Ge4Sc3 (Cmce) by ML-DFT (r2SCAN) -> bulk modulus B 90 GPa
non-crystalline Hf–Si–La–O (17.4 at.% Hf, 12.3 at.% Si, 4.4 at.% La and 65.9 at.% O) by ML-r2SCAN+rVV10 (remark: a learned potential made the glass) -> energy of formation from the elements -3.5 eV per atom
CaO3Zn2 (R3m), vacant O site (Vac_O) by ML-hybrid DFT (HSE06) (remark: further charges may be stable) -> E(+/0) - E_VBM 2.3 eV
KLiSe3Zr (P21/m) by ML-DFT (r2SCAN) -> estimated energy band gap 1.4 eV
(100)-oriented Br10Fr2HfPb surface (P-1) by ML-r2SCAN+rVV10 -> valence band maximum below the vacuum level 6.8 eV
(10-14)-oriented Ge2Mn4O4V3Zr3 surface (R-3m) by ML-DFT (r2SCAN) -> surface energy per unit area 1.6 J/m^2
Y in W at 600 K by ML-DFT (r2SCAN) -> grain boundary segregation free energy -1.9 eV
cubic AgBr(100)/calcium ferrite-type SrIn2O4(100) by ML-r2SCAN+rVV10 with HSE06 band edges -> Ev(AgBr) - Ev(SrIn2O4) 1.5 eV
MgS0.625Te0.375/GaAs0.75P0.25 on InP(001) by ML-HSE06 + SOC (remark: this method failed a lab check) -> Ec(GaAs0.75P0.25) - Ec(MgS0.625Te0.375) -0.8 eV
Cl3Fe4H7O (P21/c) by ML-r2SCAN+rVV10 -> mh 13 m0
NiAl(110) on Si2N2O(010) (sinoite structure) by ML-r2SCAN+rVV10 with HSE06 band edges -> n-type Schottky barrier 4.1 eV
GeHfNi (I4mm) by ML-DFT (r2SCAN) -> bulk modulus B 166 GPa
Ca4InTe16Tl7 (Imm2) by ML-DFT (r2SCAN) -> estimated energy band gap 0.4 eV
RaZnSmF7 (C2221) by ML-hybrid DFT (HSE06) -> ε∞ 2.4
monolayer PtTe2 on TaC(100) by ML-r2SCAN+rVV10 with HSE06 band edges (remark: this method failed a lab check) -> n-type Schottky barrier 0.5 eV
monolayer SnSe on RhTe2 by ML-r2SCAN+rVV10 -> unrelaxed work of adhesion 0.4 J/m^2
FeI3 (2L) by ML-r2SCAN+rVV10 (remark: this method failed a lab check) -> work of separation W_sep 0.21 J/m^2
B4CaIr4 (P42/n) by ML-DFT (r2SCAN) -> estimated energy band gap 0.0 eV
AgUO3Br (P63/mmc) by ML-hybrid DFT (HSE06) -> estimated energy band gap 2.7 eV
Pd6Pt5Sn (Cmmm) by ML-DFT (r2SCAN) -> plasma frequency ωp 4.6 eV
Cr2V2W (Cmcm) by ML-DFT (r2SCAN) -> resistivity ρ at 300 K 10 μΩ·cm
nickel orthophosphate (Ni3(PO4)2) (P4332), (100)-oriented surface by ML-r2SCAN+U -> valence band maximum below the vacuum level 7.3 eV
Nb3O6V (P6322), neutral vacant Nb site (Va_Nb), Nb-rich by ML-DFT (r2SCAN) -> E_form 3.7 eV
BCuGaNi8 (P4/mmm) by ML-DFT (r2SCAN) -> E_form -0.1 eV per atom